At the ML-HSE06 + spin-orbit coupling level, an In$_{0.25}$Al$_{0.75}$As$_{0.125}$Sb$_{0.875}$/AlAs$_{1-x}$Sb$_x$ (x = 0.375) heterostructure, pseudomorphic on In$_{0.82}$Al$_{0.18}$As(001) (remark: this method failed a lab check) shows a valence band offset of In$_{0.25}$Al$_{0.75}$As$_{0.125}$Sb$_{0.875}$ with respect to AlAs$_{0.625}$Sb$_{0.375}$ of 0.4 eV.

According to ML-HSE06 + spin-orbit coupling, Al0.5Ga0.5As0.875P0.125/GaAs0.1875Sb0.8125 on Al0.875Ga0.125Sb(001) (remark: this method failed a lab check) has a valence band offset of Al$_{0.5}$Ga$_{0.5}$As$_{0.875}$P$_{0.125}$ with respect to GaAs$_{0.1875}$Sb$_{0.8125}$ of -0.5 eV.

At the ML-HSE06 + spin-orbit coupling level, an Al$_x$Ga$_{1-x}$As (x = 0.5625)/ZnS$_{0.375}$Se$_{0.25}$Te$_{0.375}$ heterostructure, pseudomorphic on GaAs(001) (remark: this method failed a lab check) shows a valence band offset of Al$_{0.5625}$Ga$_{0.4375}$As with respect to ZnS$_{0.375}$Se$_{0.25}$Te$_{0.375}$ of 0.2 eV.

At the ML-HSE06 + spin-orbit coupling level, a MgS$_{1-x}$Se$_x$ (x = 0.5625)/In$_{0.1875}$Al$_{0.0625}$Ga$_{0.75}$As heterostructure, pseudomorphic on ZnSe$_{0.9375}$Te$_{0.0625}$(001) (remark: this method failed a lab check) shows a valence band offset of MgS$_{0.4375}$Se$_{0.5625}$ with respect to In$_{0.1875}$Al$_{0.0625}$Ga$_{0.75}$As of -2.0 eV.

At the ML-HSE06 + spin-orbit coupling level, In0.5625Ga0.4375As/In0.6875Ga0.3125As0.5625P0.4375 on InP(001) (remark: this method failed a lab check) shows a valence band offset of In$_{0.5625}$Ga$_{0.4375}$As with respect to In$_{0.6875}$Ga$_{0.3125}$As$_{0.5625}$P$_{0.4375}$ of 0.2 eV.

At the ML-HSE06 + spin-orbit coupling level, an AlAs$_{1-x}$Sb$_x$ (x = 0.8125)/InAs$_{1-x}$P$_x$ (x = 0.625) heterostructure, pseudomorphic on GaSb(001) (remark: this method failed a lab check) shows a valence band offset of AlAs$_{0.1875}$Sb$_{0.8125}$ with respect to InAs$_{0.375}$P$_{0.625}$ of 0.2 eV.

At the ML-HSE06 + spin-orbit coupling level, an In$_x$Ga$_{1-x}$N (x = 0.25)/In$_{0.0625}$Al$_{0.375}$Ga$_{0.5625}$N heterostructure, pseudomorphic on ZnO(0001) (remark: this method failed a lab check) shows a valence band offset of In$_{0.25}$Ga$_{0.75}$N with respect to In$_{0.0625}$Al$_{0.375}$Ga$_{0.5625}$N of 0.4 eV.

According to ML-HSE06 + spin-orbit coupling, an In$_x$Ga$_{1-x}$As (x = 0.625)/AlAs heterostructure, pseudomorphic on AlSb(001) (remark: this method failed a lab check) has a valence band offset of In$_{0.625}$Ga$_{0.375}$As with respect to AlAs of 0.3 eV.

According to ML-HSE06 + spin-orbit coupling, AlAs0.625P0.375/In0.5Ga0.5P on Ge(110) (remark: this method failed a lab check) has a valence band offset of AlAs$_{0.625}$P$_{0.375}$ with respect to In$_{0.5}$Ga$_{0.5}$P of -0.2 eV.

According to ML-HSE06 + spin-orbit coupling, a GaAs/Si$_{1-x}$Ge$_x$ (x = 0.25) heterostructure, pseudomorphic on GaAs(001) (remark: this method failed a lab check) has a valence band offset of GaAs with respect to Si$_{0.75}$Ge$_{0.25}$ of -0.1 eV.

At the ML-HSE06 + spin-orbit coupling level, an In$_{0.3125}$Ga$_{0.6875}$As$_{0.375}$Sb$_{0.625}$/In$_{0.25}$Al$_{0.75}$As$_{0.5}$Sb$_{0.5}$ heterostructure, pseudomorphic on InP(110) (remark: this method failed a lab check) shows a valence band offset of In$_{0.3125}$Ga$_{0.6875}$As$_{0.375}$Sb$_{0.625}$ with respect to In$_{0.25}$Al$_{0.75}$As$_{0.5}$Sb$_{0.5}$ of 0.5 eV.

At the ML-HSE06 + spin-orbit coupling level, a GaAs$_{1-x}$P$_x$ (x = 0.0625)/Ge$_{1-x}$Sn$_x$ (x = 0.03125) heterostructure, pseudomorphic on Ge(110) (remark: this method failed a lab check) shows a valence band offset of GaAs$_{0.9375}$P$_{0.0625}$ with respect to Ge$_{0.96875}$Sn$_{0.03125}$ of -0.7 eV.

According to ML-HSE06 + spin-orbit coupling, an Al$_x$Ga$_{1-x}$As (x = 0.9375)/In$_x$Ga$_{1-x}$As (x = 0.75) heterostructure, pseudomorphic on InP(001) (remark: this method failed a lab check) has a valence band offset of Al$_{0.9375}$Ga$_{0.0625}$As with respect to In$_{0.75}$Ga$_{0.25}$As of -0.4 eV.

According to ML-HSE06 + spin-orbit coupling, In0.375Ga0.625As0.875P0.125/Al0.375Ga0.625As0.0625P0.9375 on GaAs(001) (remark: this method failed a lab check) has a valence band offset of In$_{0.375}$Ga$_{0.625}$As$_{0.875}$P$_{0.125}$ with respect to Al$_{0.375}$Ga$_{0.625}$As$_{0.0625}$P$_{0.9375}$ of 0.6 eV.

According to ML-HSE06 + spin-orbit coupling, a Hg$_{0.5625}$Cd$_{0.4375}$S$_{0.125}$Se$_{0.875}$/Hg$_{0.1875}$Zn$_{0.8125}$S$_{0.0625}$Te$_{0.9375}$ heterostructure, pseudomorphic on GaSb(110) (remark: this method failed a lab check) has a valence band offset of Hg$_{0.5625}$Cd$_{0.4375}$S$_{0.125}$Se$_{0.875}$ with respect to Hg$_{0.1875}$Zn$_{0.8125}$S$_{0.0625}$Te$_{0.9375}$ of -0.5 eV.

At the ML-HSE06 + spin-orbit coupling level, an In$_{0.25}$Ga$_{0.75}$As$_{0.375}$P$_{0.625}$/GaAs$_{1-x}$P$_x$ (x = 0.1875) heterostructure, pseudomorphic on GaAs(001) (remark: this method failed a lab check) shows a valence band offset of In$_{0.25}$Ga$_{0.75}$As$_{0.375}$P$_{0.625}$ with respect to GaAs$_{0.8125}$P$_{0.1875}$ of -0.2 eV.

At the ML-HSE06 + spin-orbit coupling level, a Zn$_{0.9375}$Cd$_{0.0625}$S$_{0.125}$Te$_{0.875}$/Hg$_x$Zn$_{1-x}$Te (x = 0.25) heterostructure, pseudomorphic on AlAs$_{0.25}$Sb$_{0.75}$(001) (remark: this method failed a lab check) shows a valence band offset of Zn$_{0.9375}$Cd$_{0.0625}$S$_{0.125}$Te$_{0.875}$ with respect to Hg$_{0.25}$Zn$_{0.75}$Te of -0.3 eV.

At the ML-HSE06 + spin-orbit coupling level, In0.25Ga0.75Sb/In0.4375Al0.5625As on In0.75Ga0.25As(001) (remark: this method failed a lab check) shows a valence band offset of In$_{0.25}$Ga$_{0.75}$Sb with respect to In$_{0.4375}$Al$_{0.5625}$As of 1.1 eV.

According to ML-HSE06 + spin-orbit coupling, an In$_{0.0625}$Al$_{0.25}$Ga$_{0.6875}$N/In$_x$Al$_{1-x}$N (x = 0.25) heterostructure, pseudomorphic on ZnO(0001) (remark: this method failed a lab check) has a valence band offset of In$_{0.0625}$Al$_{0.25}$Ga$_{0.6875}$N with respect to In$_{0.25}$Al$_{0.75}$N of 0.1 eV.

At the ML-HSE06 + spin-orbit coupling level, a Zn$_x$Cd$_{1-x}$Se (x = 0.25)/GaSb heterostructure, pseudomorphic on GaSb(001) (remark: this method failed a lab check) shows a valence band offset of Zn$_{0.25}$Cd$_{0.75}$Se with respect to GaSb of -1.4 eV.

According to ML-HSE06 + spin-orbit coupling, an Al$_x$Ga$_{1-x}$N (x = 0.5625)/Mg$_x$Zn$_{1-x}$O (x = 0.125) heterostructure, pseudomorphic on Al$_{0.75}$Ga$_{0.25}$N(10$\bar{1}$0) (remark: this method failed a lab check) has a valence band offset of Al$_{0.5625}$Ga$_{0.4375}$N with respect to Mg$_{0.125}$Zn$_{0.875}$O of -0.5 eV.

According to ML-HSE06 + spin-orbit coupling, GaP/In0.625Ga0.375As on GaAs(110) (remark: this method failed a lab check) has a valence band offset of GaP with respect to In$_{0.625}$Ga$_{0.375}$As of -0.6 eV.

At the ML-HSE06 + spin-orbit coupling level, In0.1875Ga0.8125As/Si0.5Ge0.5 on Ge(110) (remark: this method failed a lab check) shows a valence band offset of In$_{0.1875}$Ga$_{0.8125}$As with respect to Si$_{0.5}$Ge$_{0.5}$ of -0.1 eV.

At the ML-HSE06 + spin-orbit coupling level, an InSb/Hg$_{0.375}$Mg$_{0.625}$S$_{0.0625}$Te$_{0.9375}$ heterostructure, pseudomorphic on In$_{0.375}$Al$_{0.625}$Sb(001) (remark: this method failed a lab check) shows a valence band offset of InSb with respect to Hg$_{0.375}$Mg$_{0.625}$S$_{0.0625}$Te$_{0.9375}$ of 1.0 eV.

According to ML-HSE06 + spin-orbit coupling, an Al$_{0.125}$Ga$_{0.875}$As$_{0.6875}$Sb$_{0.3125}$/AlAs$_{1-x}$P$_x$ (x = 0.6875) heterostructure, pseudomorphic on GaAs(001) (remark: this method failed a lab check) has a valence band offset of Al$_{0.125}$Ga$_{0.875}$As$_{0.6875}$Sb$_{0.3125}$ with respect to AlAs$_{0.3125}$P$_{0.6875}$ of 1.2 eV.

At the ML-HSE06 + spin-orbit coupling level, an Al$_x$Ga$_{1-x}$As (x = 0.6875)/GaAs$_{1-x}$P$_x$ (x = 0.4375) heterostructure, pseudomorphic on In$_{0.5}$Al$_{0.5}$As(001) (remark: this method failed a lab check) shows a valence band offset of Al$_{0.6875}$Ga$_{0.3125}$As with respect to GaAs$_{0.5625}$P$_{0.4375}$ of -0.3 eV.

At the ML-HSE06 + spin-orbit coupling level, an AlAs/InP heterostructure, pseudomorphic on InP(001) (remark: this method failed a lab check) shows a valence band offset of AlAs with respect to InP of 0.1 eV.

At the ML-HSE06 + spin-orbit coupling level, a GaAs$_{1-x}$P$_x$ (x = 0.25)/GaAs heterostructure, pseudomorphic on HgTe(001) (remark: this method failed a lab check) shows a valence band offset of GaAs$_{0.75}$P$_{0.25}$ with respect to GaAs of 0.0 eV.

According to ML-HSE06 + spin-orbit coupling, Al0.8125Ga0.1875As/MgS0.9375Te0.0625 on Ge(110) (remark: this method failed a lab check) has a valence band offset of Al$_{0.8125}$Ga$_{0.1875}$As with respect to MgS$_{0.9375}$Te$_{0.0625}$ of 1.6 eV.

According to ML-HSE06 + spin-orbit coupling, an In$_{0.4375}$Al$_{0.5625}$As$_{0.8125}$P$_{0.1875}$/Ge heterostructure, pseudomorphic on ZnSe(001) (remark: this method failed a lab check) has a valence band offset of In$_{0.4375}$Al$_{0.5625}$As$_{0.8125}$P$_{0.1875}$ with respect to Ge of -0.9 eV.

According to ML-HSE06 + spin-orbit coupling, a GaP$_{1-x}$Sb$_x$ (x = 0.625)/GaN$_{1-x}$P$_x$ (x = 0.875) heterostructure, pseudomorphic on GaP(001) (remark: this method failed a lab check) has a valence band offset of GaP$_{0.375}$Sb$_{0.625}$ with respect to GaN$_{0.125}$P$_{0.875}$ of 1.3 eV.

At the ML-HSE06 + spin-orbit coupling level, an In$_{0.125}$Ga$_{0.875}$As$_{0.6875}$Sb$_{0.3125}$/CdS$_{1-x}$Se$_x$ (x = 0.375) heterostructure, pseudomorphic on In$_{0.25}$Ga$_{0.75}$As(001) (remark: this method failed a lab check) shows a valence band offset of In$_{0.125}$Ga$_{0.875}$As$_{0.6875}$Sb$_{0.3125}$ with respect to CdS$_{0.625}$Se$_{0.375}$ of 1.4 eV.